Estimated by a model fitted to DFT

According to ML-estimated HSE, a vanadium interstitial defect next to boron at the titanium position in antiferrodistortive strontium titanium trioxide has a pair binding energy (B_Ti (q = -1) + vanadium_i (q = +2) → (B_Ti-vanadium_i) (q = +1), positive = bound) of 1.01 eV.
According to ML-estimated HSE06, a nearest-neighbor pair of an extra, interstitial K atom and a N_Si substitution in c-Si (remark: shallow levels aren't counted) has an energy of the +1/0 transition above the valence band top of 0.14 eV.
At the ML-predicted HSE06 level, Cd on Zr's site next to Ti on Zr's site in m-ZrO2 (remark: shallow levels aren't counted) shows a transition level above valence band (+2/+1) of 0.23 eV.
According to surrogate HSE06, a Cu interstitial paired with a K atom at an interstitial site in zinc-blende InP (space group F-43m) has a binding energy with the Fermi level at mid-gap of -0.19 eV.
At the surrogate HSE06 level, a single Na interstitial with interstitial Na as its nearest neighbour in diamond (C) shows a binding energy (positive if they attract) (Na_i(+1) + Na_i(+1) + 2 e⁻ → Na_i–Na_i(0)) of 0.79 eV.
According to estimated HSE06, the first-neighbour pair formed by one F atom in an interstitial position and N at a site normally held by Si in zinc-blende SiGe (space group F-43m) (an ordered alloy) (remark: shallow levels aren't counted) has an energy of the -1/-2 transition above the valence band top of 0.99 eV.
At the ML-estimated HSE06 level, Mo_Ge + V_Ge complex [-2] in germanium shows a hopping barrier for long-range diffusion of 1.68 eV.
According to estimated r2SCAN, interstitial Mn, q = 0 in GaSb (space group F-43m) (zinc-blende) has a long-range migration barrier of 0.36 eV.
At the ML-predicted HSE06 level, the nearest-neighbour pair of an interstitial Na atom and substitutional Re on the Ga site in β-Ga2O3 (space group C2/m) (remark: shallow levels aren't counted) shows a thermodynamic +2/+1 level above the valence band of 3.16 eV.
According to ML-estimated HSE06, an interstitial O atom next to As at a site normally held by Ca in CaF2 (space group Fm-3m) has an energy released by the reaction As_Ca(+1) + O_i(0) → As_Ca–O_i(+1) of 1.04 eV.
At the estimated HSE06 level, the first-neighbour pair formed by a single Cl atom replacing C and a single Cl atom replacing C in 4H-SiC (remark: shallow levels aren't counted) shows a transition level below conduction band (+6/+4) of 2.54 eV.
According to surrogate HSE06, a vacancy on the N site paired with a Ga_i interstitial in wurtzite GaN has a binding energy (positive if they attract) (Fermi level at the valence band's top) of -0.69 eV.
At the estimated r2SCAN level, mobile interstitial Ta in charge state 0 in BAs (space group F-43m) (zinc-blende) shows an energy barrier for diffusion (excluding formation) of 2.61 eV.
According to ML-predicted HSE06, the Nb_Mo-Sb_Mo pair in bulk 2H-MoS2 has a binding energy of the complex formed via Nb_Mo(-1) + Sb_Mo(-1) + h⁺ → Nb_Mo–Sb_Mo(-1) of -0.18 eV.
At the estimated HSE06 level, a S vacancy beside Se substituting for S in zinc-blende ZnS (space group F-43m) shows a binding energy with pair and constituents neutral of 0.23 eV.
At the ML-r2SCAN level, Ag_Si–V_Si pair in NiSi (space group Pnma) (orthorhombic) shows a rate-limiting migration barrier of 1.8 eV.
According to ML-predicted r2SCAN, Pt_N with a neighbouring V_N in WC-type TaN has an energy barrier for diffusion (excluding formation) of 4.97 eV.
According to ML-predicted HSE06, substitutional Mo on the Be site adjacent to a single W atom replacing Be in wurtzite BeO has a defect-pair binding energy for Mo_Be(+1) + W_Be(+2) → Mo_Be–W_Be(+3) of -1.22 eV.
At the ML-HSE06 level, the Se_P substitutional defect paired with C substituting for Ga at nearest-neighbour distance in zinc-blende GaP shows a defect-pair binding energy for C_Ga(+1) + Se_P(+1) → C_Ga–Se_P(+2) of -0.31 eV.
According to ML-predicted HSE06, a complex of Sc in place of one Al atom and Ta substituting for Al in θ-Al2O3 (space group C2/m) (remark: shallow levels aren't counted) has a transition level above valence band (+2/+1) of 3.96 eV.
At the ML-HSE06 level, interstitial Cu next to interstitial Cu in fluorite CeO2 shows an energy lowering upon pairing, Cu_i(-1) + Cu_i(+1) → Cu_i–Cu_i(0) of 0.82 eV.
At the surrogate HSE06 level, a complex of Al replacing a Sn atom and Sr replacing a Sn atom in rutile SnO2 (remark: shallow levels aren't counted) shows a -2/-3 level, VBM-referenced of 2.14 eV.
According to ML-estimated HSE06, substitutional hafnium on the yttrium sublattice paired with a K_i interstitial in bixbyite Y2O3 (remark: shallow levels aren't counted) has a +1/0 thermodynamic level (from VBM) of 5.05 eV.
According to ML-predicted r2SCAN, interstitially diffusing Mn carrying total charge +2 in Sc2O3 (bixbyite) has an energy barrier for diffusion (excluding formation) of 1.09 eV.